- Ba3CaLa8F32 [P1]: ML-PBE0 static dielectric constant ε_0 13.4